Surrogate-model predictions

{"formula": "GeO2", "sg": "P3121", "case": "Mo migration by the interstitial mechanism, α-quartz, charge +2", "xc": "surrogate r2SCAN", "migration enthalpy [eV]": 1}
{"formula": "HfSiO4", "sg": "I41/amd", "case": "interstitial Ar diffusion, zircon-type, charge 0", "xc": "ML-r2SCAN", "energy barrier for diffusion (excluding formation) [eV]": 0.14}
{"formula": "SiC", "sg": "F-43m", "case": "Mg(Si) diffusing via V(Si) carrying total charge +2, 3C", "xc": "ML-predicted r2SCAN", "migration barrier [eV]": 5.34}
{"formula": "In2O3", "case": "Ba on the In site paired with a In vacancy, q = -4, bixbyite", "xc": "ML-predicted r2SCAN", "energy barrier for diffusion (excluding formation) [eV]": 2.44}
{"formula": "fcc Au", "case": "Co(Au) diffusing via V(Au)", "xc": "surrogate r2SCAN", "migration barrier [eV]": 0.73}
{"formula": "Al2O3", "sg": "C2/m", "case": "+2 state of C on interstitial sites, θ-phase", "xc": "estimated HSE06", "energy barrier for diffusion (excluding formation) [eV]": 1.18}
{"formula": "ZrO2", "sg": "P42/nmc", "case": "magnesium hopping via vacancies, tetragonal, on Zr's site, paired with a vacancy of Zr, charge -6", "xc": "estimated r2SCAN", "diffusion barrier [eV]": 2.56}
{"formula": "zinc-blende ZnS", "case": "Ag on interstitial sites in the +2 charge state", "xc": "surrogate HSE06", "hopping barrier for long-range diffusion [eV]": 0.43}
{"formula": "ZnO", "sg": "P63mc", "case": "vacancy-mediated Ni diffusion, wurtzite, on Zn's site, paired with a vacancy of Zn, charge -1", "xc": "ML-r2SCAN", "migration barrier [eV]": 1.41}
{"formula": "GaN", "sg": "P63mc", "case": "Zn_Ga-V_Ga pair in the -3 charge state, wurtzite", "xc": "ML-predicted r2SCAN", "migration enthalpy [eV]": 2.17}
{"formula": "MgO", "case": "Ti(i) [0], rock-salt", "xc": "ML-predicted r2SCAN", "migration enthalpy [eV]": 0.67}
{"formula": "YF3", "case": "Br atom at an interstitial site, q = -1, orthorhombic", "xc": "surrogate HSE06", "migration barrier [eV]": 0.82}
{"formula": "CdTe", "sg": "F-43m", "case": "interstitial carbon diffusion, zinc-blende, charge 0", "xc": "surrogate r2SCAN", "migration energy [eV]": 0.67}
{"formula": "WS2", "sg": "P63/mmc", "case": "interstitial Hf atom carrying total charge +2, bulk 2H", "xc": "ML-r2SCAN", "kinetic barrier to long-range diffusion [eV]": 1.53}
{"formula": "BAs", "case": "0 state of interstitial Ta atoms, zinc-blende", "xc": "ML-HSE06", "migration barrier [eV]": 2.62}
{"formula": "TaN", "sg": "P-6m2", "case": "Ni_N-V_N pair, WC-type", "xc": "ML-r2SCAN", "diffusion barrier [eV]": 4.6}
{"formula": "zinc-blende InP", "case": "Ru interstitial in the 0 charge state", "xc": "estimated r2SCAN", "kinetic barrier to long-range diffusion [eV]": 0.96}
{"formula": "Cu2O", "case": "B atom at an interstitial site with charge -1, cuprite", "xc": "ML-r2SCAN", "kinetic barrier to long-range diffusion [eV]": 1.22}
{"formula": "GaSb", "case": "B_i in charge state 0, zinc-blende", "xc": "ML-HSE06", "migration barrier [eV]": 0.87}
{"formula": "Y2O3", "sg": "Ia-3", "case": "interstitial As diffusion, bixbyite, charge +1", "xc": "ML-r2SCAN", "energy barrier for diffusion (excluding formation) [eV]": 1.04}
{"formula": "crystalline InGaZnO4, with Ga and Zn ordered in rows", "case": "P interstitial [+3]", "xc": "ML-predicted r2SCAN", "hopping barrier for long-range diffusion [eV]": 1.59}
{"formula": "Mo", "sg": "Im-3m", "case": "vacancy-mediated As diffusion, bcc, on Mo's site, paired with a vacancy of Mo", "xc": "ML-r2SCAN", "long-range migration barrier [eV]": 1.54}
{"formula": "fluorite-type NiSi2", "case": "Ge on the Si site paired with a Si vacancy", "xc": "ML-estimated r2SCAN", "migration barrier [eV]": 1.78}
{"formula": "WSe2", "sg": "P63/mmc", "case": "Ni migration by the interstitial mechanism, bulk 2H, charge +2", "xc": "ML-predicted r2SCAN", "migration barrier [eV]": 1.06}
{"formula": "NiSi", "sg": "Pnma", "case": "vacancy-mediated As diffusion, orthorhombic, on Ni's site, paired with a vacancy of Ni", "xc": "ML-predicted r2SCAN", "rate-limiting migration barrier [eV]": 2.23}
{"formula": "germanium", "case": "P(i), q = 0", "xc": "estimated r2SCAN", "migration barrier [eV]": 0.44}
{"formula": "fcc Ag", "case": "Ag-site Ga with an adjacent Ag vacancy", "xc": "ML-r2SCAN", "kinetic barrier to long-range diffusion [eV]": 0.55}
{"formula": "Ga2O3", "sg": "C2/m", "case": "interstitial Co atoms carrying total charge +2, β-phase", "xc": "ML-HSE06", "kinetic barrier to long-range diffusion [eV]": 0.38}
{"formula": "HfO2", "case": "-4 state of the Fe_Hf-V_Hf pair, polar orthorhombic", "xc": "estimated r2SCAN", "rate-limiting migration barrier [eV]": 2.45}
{"formula": "ZnSe", "sg": "F-43m", "case": "Br_Se bound to a nearest-neighbour Se vacancy carrying total charge +1, zinc-blende", "xc": "estimated r2SCAN", "migration enthalpy [eV]": 2.25}
{"formula": "garnet YAG", "case": "interstitial vanadium diffusion, singly positive", "xc": "ML-HSE06 hybrid DFT", "migration barrier [eV]": 1.06}
{"formula": "wurtzite AlN", "case": "+1 state of Cr(i)", "xc": "estimated r2SCAN", "migration enthalpy [eV]": 2.13}